We used a machine-learned model to estimate what the named method would give for every value below; these are not calculations or measurements. Some random noise has been added.

The ML-estimated HSE06 pairing energy (isolated neutral defects minus neutral pair, positive if bound) for one Si atom in place of a host Ge atom with an extra vanadium atom between lattice sites as its nearest neighbour in Ge is 0.6 eV.
Entry for the Ru(0001)/TaN(10-10) (tungsten carbide structure) interface after the addition of a sheet density of 3.6e14 H atoms per cm² (remark: this method has passed no lab check, and failed one on pairs that react): ML-estimated r2SCAN+rVV10 relaxed interfacial work of separation = 2.7 J/m².
Using ML-estimated HSE06, we find that the binding energy (drop in energy from two distant neutral defects to one neutral pair) for one S atom in place of a host O atom as a nearest neighbour of the Pd_i defect in wurtzite ZnO is 0.35 eV.
The ML-estimated r2SCAN+rVV10 data give the relaxed separation work for Ag(001) on ζ-Fe2N-type V2C(110) with C impurities at 1.1e15 cm⁻² trapped beneath the film (remark: this method has passed no lab check, and failed one on pairs that react) as 1.1 J/m².
For Cd substituting for Si adjacent to one Sc atom in place of a host Si atom in hafnon, HfSiO4, ML-estimated HSE06 gives the pair dissociation energy (energy needed to split the neutral pair into isolated neutral defects) as 0.2 eV.
ML-estimated r2SCAN+rVV10 interfacial work of separation (both surfaces relaxed, impurity retained by the one that binds it more strongly) for the Re(0001)/PdSi(011) (MnP structure) stack with 11.5 atoms/nm² of B between the layers (remark: this method has passed no lab check, and failed one on pairs that react): 2.7 J/m2.
For the defect in Si (Fd-3m) made by adding the Co_i defect to a cluster of two Be substituted next to a vacancy, ML-estimated HSE06 gives the trap binding energy (last interstitial only, all species neutral, positive if trapped) as about 2.64 eV.
Our ML-estimated HSE06 estimate of the binding energy (drop in energy from two distant neutral defects to one neutral pair) for Si on the O sublattice and the Cr interstitial in adjacent positions in the monoclinic ZrO2 lattice is 2.81 eV.
As for Al(001) bonded to ζ-Fe2N-type Mo2C(110) with 1.3e15 atoms/cm² of Mg in between (remark: not checked against measurements), the work of separation (relaxed separated slabs minus the joined interface, per unit area, with the impurity on its preferred side) with ML-estimated r2SCAN comes out at 1.53 J/m2.
Checked the ML-estimated HSE06 binding energy (neutral pair relative to its separate neutral parts, positive if bound) for substitutional As on the O site and the Ag interstitial in adjacent positions in the HfSiO4 lattice and got 4.8 eV.
Estimated dopant segregation energy (best interface site relative to the semiconductor interior, negative if the interface is preferred) for N at an interstitial site at the boundary between Si(001) and a film of CoAl (CsCl type) (remark: an idealized interface) (ML-estimated r2SCAN): about -3.4 eV.
ML-estimated r2SCAN puts the dopant segregation energy for interstitial Na placed at the VRh-on-Si(001) interface (remark: an idealized interface) at -1.5 eV.
The ML-estimated HSE06 prediction for the defect-defect binding energy of the nearest-neighbour configuration of substitutional Sb on the Si site and Mn occupying one Ge site in SiGe, ordered as zinc blende (the real alloy is random) (remark: all defects neutral) is about 1.8 eV.
[ML-estimated HSE06] The pair binding energy (energy of the isolated neutral defects minus that of the neutral pair) for an adsorbed Ag atom trapped at a single Te vacancy in monolayer MoTe2 is 2.5 eV.
The ML-estimated r2SCAN result for the relaxed film-substrate work of separation of Pd(111) on SrSnO3(001) (orthorhombic perovskite structure) with 6.5e14 atoms/cm² of B where the two meet (remark: not checked against measurements) is 2.63 J/m².
As for Cu(001)/CoSi(110) (FeSi structure) with 11.1 F atoms per square nanometre between film and substrate (remark: this method has passed no lab check, and failed one on pairs that react), the relaxed film-substrate work of separation with ML-estimated r2SCAN+rVV10 comes out at about 0.4 J/m².
For the neutral-state binding energy for the F interstitial next to an extra Ti atom between lattice sites in Si, the ML-estimated HSE06 value is 1.0 eV.
